Estimated by a model fitted to DFT

Calculations on Lu on Hf's site next to interstitial Cr in monoclinic HfO2 (P21/c) with ML-estimated HSE (remark: shallow levels aren't counted) yield a (2-/3-) CTL above the VBM of 5.67 eV.

Calculations on the Cl–vacancy complex (ClN–VGa) in wurtzite gallium nitride with surrogate HSE (remark: shallow levels aren't counted) yield a (1+/0) CTL above the VBM of 1.01 eV.

Calculations on the Nb–Li complex (Nb_Si–Li_i) in beta-silicon nitride (P6_3/m, #176) with ML-predicted HSE (remark: shallow levels aren't counted) yield a (0/2-) CTL above the VBM of 4.75 eV.

Calculations on the Ti–K complex (Ti_Al–K_i) in wurtzite aluminum nitride (P6_3mc, #186) with ML-predicted HSE (remark: shallow levels aren't counted) yield a (0/1-) CTL above the VBM of 5.56 eV.

Calculations on the Bi–N complex (Bi_Si–N_i) in 4H-silicon carbide with ML-estimated HSE (remark: shallow levels aren't counted) yield a (1+/0) CTL above the VBM of 1.08 eV.

With ML-estimated HSE, we obtain for the As–Mo complex (AsGe–MoGe) in diamond-cubic germanium (remark: shallow levels aren't counted) a (1+/0) CTL above the VBM of 0.73 eV.

With surrogate HSE, we obtain for the In–Re complex (InZr–ReZr) in monoclinic zirconia (remark: shallow levels aren't counted) a (2+/1+) CTL above the VBM of 2.36 eV.

Calculations on Be on Zn's site next to interstitial Li in zinc-blende ZnS (F-43m) with ML-predicted HSE (remark: shallow levels aren't counted) yield a (1+/1-) CTL above the VBM of 3.17 eV.

With estimated HSE, we obtain for the Te–F complex (Te_O–F_i) in quartz (silica) (P3_221, #154) (remark: shallow levels aren't counted) a (3+/2+) CTL above the VBM of 0.16 eV.

With surrogate HSE, we obtain for the Y–C complex (Y_Ce–C_i) in cubic ceria (remark: shallow levels aren't counted) a (2-/3-) CTL above the VBM of 3.3 eV.

With ML-HSE, we obtain for the Te–Ti complex (TeO–TiGa) in monoclinic gallium oxide (remark: shallow levels aren't counted) a (3+/1+) CTL above the VBM of 1.3 eV.

With ML-HSE, we obtain for a Sr atom occupying a Ti lattice site adjacent to interstitial vanadium in rutile titanium dioxide (remark: shallow levels aren't counted) a (1-/2-) CTL above the VBM of 3.11 eV.

With surrogate HSE, we obtain for the Te–H complex (Te_O–H_i) in bixbyite yttrium oxide (remark: shallow levels aren't counted) a (3+/1+) CTL above the VBM of 1.38 eV.

With ML-HSE, we obtain for I on O's site next to interstitial O in α-Al2O3 (R-3c) (remark: shallow levels aren't counted) a (1-/3-) CTL above the VBM of 7.96 eV.

With ML-estimated HSE, we obtain for the Bi–Se complex (BiC–SeC) in diamond (carbon) (remark: shallow levels aren't counted) a (0/1-) CTL above the VBM of 4.39 eV.

Calculations on the O–P complex (OS–PMo) in 2H-molybdenum disulfide with ML-HSE (remark: shallow levels aren't counted) yield a (0/1-) CTL above the VBM of 0.24 eV.